# ML estimates for real and hypothetical materials

Formula & Space group & Functional & Δn(λ → ∞) \\
\hline
ordered GaTe0.75Se0.25 & Cmc2_1 & ML-r²SCAN+rVV10 shifted to the HSE06 gap & 0.11 \\
H17C13I3BrNO3 & P-1 & ML-r²SCAN+rVV10 shifted to the HSE06 gap & 0.4 \\
SrBaRb2Cl6 & P2_1/c & ML-r²SCAN+rVV10 shifted to the HSE06 gap & 0.004 \\
Fr2CuBr3 & Pnma & ML-r²SCAN+rVV10 shifted to the HSE06 gap & 0.025 \\
AgK3S2 & Ibam & ML-r²SCAN shifted to the HSE06 gap & 0.04 \\
MgNiHfO(PO4)2 & R3m & ML-r²SCAN+U shifted to the HSE06 gap & 0.024 \\
SnMg2SrC4O12 & C2/c & ML-r²SCAN shifted to the HSE06 gap & 0.16 \\
Cd6As2PBr3 & C2/m & ML-r²SCAN+rVV10 shifted to the HSE06 gap & 0.08 \\
Mn2Pt2O7 & C2/c & ML-r²SCAN+U shifted to the HSE06 gap & 0.26 \\
C12H17PS & P1 & ML-r²SCAN+rVV10 shifted to the HSE06 gap & 0.15 \\
CrSrAsS6 & P312 & ML-r²SCAN+U shifted to the HSE06 gap & 0.5 \\
RbNaZn2N2 & P-3m1 & ML-r²SCAN+rVV10 shifted to the HSE06 gap & 0.5 \\
SrPr2PdS5 & I4/mcm & ML-r²SCAN shifted to the HSE06 gap & 0.23 \\
Cu2LaKCl8 & Pmc2_1 & ML-r²SCAN shifted to the HSE06 gap & 0.14 \\
V3FeCa4O12 & P-1 & ML-r²SCAN+U shifted to the HSE06 gap & 0.15 \\
C8H12BrNO3 & P1 & ML-r²SCAN+rVV10 shifted to the HSE06 gap & 0.18 \\
Mo2TlFrO8 & P-3m1 & ML-r²SCAN shifted to the HSE06 gap & 0.022 \\
TlRbI2 & R-3m & ML-r²SCAN+rVV10 shifted to the HSE06 gap & 0.020 \\
Cs2TlSbBr6 & P21/c & ML-r²SCAN shifted to the HSE06 gap + SOC & 0.04 \\
NbNdBa2O6 & C2/m & ML-r²SCAN shifted to the HSE06 gap & 0.012 \\
Na2TeBr6 & P2_1/c & ML-r²SCAN shifted to the HSE06 gap + SOC & 0.012 \\
CsNaGa2Br8 & R-3 & ML-r²SCAN+rVV10 shifted to the HSE06 gap & 0.007 \\
K2P2S6 & Immm & ML-r²SCAN shifted to the HSE06 gap & 0.19 \\
CdIn8Pb3F16 & P-1 & ML-r²SCAN shifted to the HSE06 gap + SOC & 0.27 \\
CrNaKCl6 & C2 & ML-r²SCAN+U+rVV10 shifted to the HSE06 gap & 0.27 \\
SeMoO6 & Amm2 & ML-r²SCAN shifted to the HSE06 gap & 0.20 \\
TlRhO4H2 & Pc & ML-r²SCAN shifted to the HSE06 gap & 0.16 \\
MgCuCsF6 & Cm & ML-r²SCAN+U shifted to the HSE06 gap & 0.03 \\
Mn3Sc4O8Cl2 & I4/mmm & ML-r²SCAN+U shifted to the HSE06 gap & 0.03 \\
ZrHSeI & R3m & ML-r²SCAN+rVV10 shifted to the HSE06 gap & 0.18 \\
AgNaCsPS4 & I-4 & ML-r²SCAN shifted to the HSE06 gap & 0.08 \\
CsBaPaO4 & I4mm & ML-r²SCAN shifted to the HSE06 gap & 0.07 \\